Machine-learning estimates, not calculations

Q: What does estimated HSE06 give for a substitutional O impurity at the C site complexed with a substitutional Ca impurity at the C site in 4H-silicon carbide in P6_3mc?
A: The binding energy E_b for Ca_C^{-2} + O_C^{+2} → (Ca_C-O_C)^{0} (energy cost of separating the pair) is 2.85 eV.